RaCr₂(P₂O₇)₂ in P-1, No. 2
functional: ML-r2SCAN+U
slope of E_g versus pressure: 52 meV/GPa

K₃Ba₂Na₉Se₈ in P2₁, No. 4
functional: ML-r2SCAN+rVV10
slope of E_g versus pressure: 105 meV/GPa

Cs₆OBr₄ in R-3c, No. 167
functional: ML-r2SCAN+rVV10
slope of E_g versus pressure: 153 meV/GPa

HgTa(PO₄)₂ in C2/m, No. 12
functional: ML-DFT (r2SCAN)
slope of E_g versus pressure: -44 meV/GPa

Y3As3HfSe8 in R-3m
functional: ML-r2SCAN+rVV10
slope of E_g versus pressure: -52 meV/GPa

Sr3LaV2O8 in Cmce
functional: ML-r2SCAN+U
slope of E_g versus pressure: -11 meV/GPa

Ba₂SmTaO₆ in Fm-3m, No. 225
functional: ML-DFT (r2SCAN)
remark: 4f levels left out
slope of E_g versus pressure: 18 meV/GPa

Li₂Lu₂Fe₂ReH₁₉ in P-1, No. 2
functional: ML-DFT (r2SCAN)
slope of E_g versus pressure: 2 meV/GPa

BiO2 in P-1
functional: ML-r2SCAN+rVV10
slope of E_g versus pressure: 13 meV/GPa

PbMnS3 in Pnma
functional: ML-DFT (r2SCAN)
slope of E_g versus pressure: -47 meV/GPa

RbBa2ScBi2O9 in Fm-3m
functional: ML-DFT (r2SCAN)
slope of E_g versus pressure: 55 meV/GPa

AsSbS₃ in P2₁/c, No. 14
functional: ML-r2SCAN+rVV10
slope of E_g versus pressure: -188 meV/GPa

LaScWO₆ in P-31c, No. 163
functional: ML-DFT (r2SCAN)
slope of E_g versus pressure: 8 meV/GPa

Ba₂GeS₂Se₂ in P2₁/m, No. 11
functional: ML-r2SCAN+rVV10
slope of E_g versus pressure: -42 meV/GPa

C18H18As8NiO2 in P-1
functional: ML-r2SCAN+rVV10
slope of E_g versus pressure: -67 meV/GPa